Surrogate-model predictions

crystal  theory  remark  W_sep [J m⁻²]
Mg(0001) on Sr-ended SrMoO3(001) (cubic perovskite structure)  ML-estimated r²SCAN+rVV10  this method has passed no lab check, and failed one on pairs that react  0.87
Pnma LaYO3(100)/P4/nmm ThOS(001) junction  ML-estimated r²SCAN+rVV10  -  1.23
P-421m AgYTe2(101)/Cmc21 Ag5SbS4(110) junction  ML-estimated r²SCAN+rVV10  -  1
R-3m Ti8C5(0001)/Fd-3m LuRh2(111) junction  ML-estimated r²SCAN+rVV10  -  5.35